Estimates, from a fitted model

Table. ML-estimated thermal conductivity [W/(m K)].
MnTiSb | 9
La0.9Nd0.1S (Fm-3m, No. 225) | 27
Ho1.98Ni0.02S3 | 1.7
As2ZnSrO7 | 1.8
Sm3Fe5S12 | 2.3
Re0.6W0.4O3 | 30
Mg2Sn0.3Si0.7 | 4.1
ZnCdSn2Sb4 | 2.3
CsLaSe2 (R-3m, No. 166) | 1.5
YSbS (F-43m) | 14
Cu3NbS3.15Se0.85 | 3.0
NbCd2P3 | 4.1
MnZnCr2Te5 | 1.5
Ca2.86Fe0.14Al2Si3O12H0.28 | 5.6
RuAs1.9P0.1 | 12
VAsTe2 | 1.6
CoP4Si3 | 11
V0.1Sm1.9Zr2O7 | 1.9
Li3Tb2Br6Cl3 | 0.65
Ba3NdMn2O9 | 1.5
Ag3SnP6.9Ge0.1 | 1.4
Ni2Ge | 22
Re3IW4 | 14
SnBaO2 | 2.0
Y6BaSi7O24 | 2.8
MnRhBi | 12
CuCo0.56Sn1.44S4 | 1.0
LiHo(WO4)2 | 2.8
BiZnSb | 10
Y5S7 | 2.7
RbNb2ClO9 | 1.4
KAgS | 1.1